crystal	symmetry	theory	estimated band gap [eV]
Mg2P2O7·H2O	P2_1/c	ML-HSE	7.58
AlCo3P4	P3_112	ML-G0W0 with spin-orbit coupling	0.35
Mg3GaBr6	P-1	ML-HSE	3.70
Lu2AlInAg2Se7	I-4	ML-HSEsol	2.12
Ba6Pu3GaN10	P-1	ML-HSE	1.38
Mg2Sc2Se5	P2/m	ML-HSE	1.86
Cd3Ag6Sn3Te8S4	Pc	an ML model of an optimally tuned hybrid with spin-orbit coupling	1.03
ZnBe5N4	R3m	ML-HSE	3.48
RaSr5NbCo3N8	C222_1	ML-HSE	1.55
Ba9MgTa2Mn2Sb4O27	P-1	ML-HSE	3.23
AlGa3Ge3Te3As2	P2_1	ML-HSE	1.12
Ga3TiO8	P-1	ML-G0W0 with spin-orbit coupling	3.93
Sr3Ta2SiSnN8	P-1	ML-HSE	3.57
Sr2YScTe4	P2/m	ML-HSE	0.00
ZnSnAs14	Pnma	ML-HSE	1.35
Li3La2CrO6	C2/m	ML-HSE	4.40
Ba2Ge	Pnma	ML-HSE	0.29
ordered Ge0.875Si0.125O2	Immm	ML-HSE	4.16
KMnPaO5	C2/c	ML-HSE	2.60
LuHf2InGa2O10	P-1	ML-HSE	4.79
In2Ge4O11	P4mm	ML-HSEsol	3.50
BiAlV2O8	P-3m1	ML-HSE	4.11
Mg12S7I8O	P-3m1	ML-HSE	3.10
LiSbAt4	C2/m	ML-HSE	1.29